{"formula": "AgCd2AlTe4", "sg": "#121", "case": "Te monovacancy, in the growth that favours it most", "xc": "ML-r²SCAN+rVV10 with HSE06 band edges", "remark": "further charges may be stable", "E_f(q = +2, EF = E_VBM) [eV]": 1.41}
{"formula": "CaCdSbF", "sg": "#129", "case": "Sb monovacancy, in the growth that favours it most", "xc": "ML-r²SCAN with HSE06 band edges", "remark": "further charges may be stable", "E_f(q = +2, EF = E_VBM) [eV]": 1.02}
{"formula": "tetragonal zinc orthotitanate", "case": "native Ti interstitial, in the growth that favours it most", "xc": "ML-r²SCAN with HSE06 band edges", "remark": "further charges may be stable", "E_f(q = +2, EF = E_VBM) [eV]": -3.19}
{"formula": "TlHgBi2Se4", "sg": "P21", "case": "Se vacancy, in the growth that favours it most", "xc": "ML-r²SCAN+rVV10 with HSE06 band edges", "remark": "further charges may be stable", "E_f(q = +2, EF = E_VBM) [eV]": 0.08}
{"formula": "In2Po2O5(PoO3)2", "sg": "#14", "case": "C on the O site, in the growth that favours it most", "xc": "ML-r²SCAN with HSE06 band edges", "remark": "further charges may be stable", "E_f(q = +2, EF = E_VBM) [eV]": 1.98}
{"formula": "SiS2 (silicon disulfide)", "sg": "#137", "case": "S-on-Si antisite defect, in the growth that favours it most", "xc": "ML-r²SCAN+rVV10 with HSE06 band edges", "remark": "further charges may be stable", "E_f(q = +2, EF = E_VBM) [eV]": 1.68}
{"formula": "La2O2Se", "sg": "P-3m1", "case": "Zr on La's site, in the growth that favours it most", "xc": "ML-r²SCAN with HSE06 band edges", "remark": "further charges may be stable", "E_f(q = +2, EF = E_VBM) [eV]": -1.60}
{"formula": "Zn2Ge2AsP3", "sg": "#5", "case": "Zn monovacancy, in the growth that favours it most", "xc": "ML-r²SCAN with HSE06 band edges", "remark": "further charges may be stable", "E_f(q = +2, EF = E_VBM) [eV]": 2.24}
{"formula": "Mg2Zn2Te3Se", "sg": "#4", "case": "Se monovacancy, in the growth that favours it most", "xc": "ML-r²SCAN with HSE06 band edges", "remark": "further charges may be stable", "E_f(q = +2, EF = E_VBM) [eV]": -0.06}
{"formula": "CoHg3Te4S3", "sg": "#2", "case": "native Hg interstitial, in the growth that favours it most", "xc": "ML-r²SCAN+rVV10 with HSE06 band edges", "remark": "further charges may be stable", "E_f(q = +2, EF = E_VBM) [eV]": 0.23}
{"formula": "Ag2MgSnS4", "sg": "I-42m", "case": "Sn vacancy, in the growth that favours it most", "xc": "ML-r²SCAN with HSE06 band edges", "remark": "further charges may be stable", "E_f(q = +2, EF = E_VBM) [eV]": 1.84}
{"formula": "Li2MnS3", "sg": "#12", "case": "Mn-on-Li antisite defect, in the growth that favours it most", "xc": "ML-r²SCAN+rVV10 with HSE06 band edges", "remark": "further charges may be stable", "E_f(q = +2, EF = E_VBM) [eV]": -1.07}